# ML estimates (not calculations)

- tetragonal In$_{2}$NiAlC (P4/mmm): ML-r2SCAN meta-GGA lateral contraction ratio ν 0.289
- trigonal CsNiGe$_{2}$Te$_{6}$ (P312): ML-r2SCAN+rVV10 lateral contraction ratio ν 0.287
- Y2Al3Zn2Ni3Ge (Cmmm): ML-r2SCAN meta-GGA lateral contraction ratio ν 0.281
- Ba2RaTiO6 (P422): ML-r2SCAN meta-GGA lateral contraction ratio ν 0.319
- tetragonal Mn$_{2}$InIr (P4/mmm): ML-r2SCAN meta-GGA lateral contraction ratio ν 0.272
- trigonal Zr$_{3}$TlCu$_{2}$ (P-3m1): ML-r2SCAN meta-GGA lateral contraction ratio ν 0.380
- tetragonal Th$_{2}$Pt (I4/mcm): ML-r2SCAN meta-GGA lateral contraction ratio ν 0.384
- PdAu4Mg3 (C2/m): ML-r2SCAN meta-GGA lateral contraction ratio ν 0.371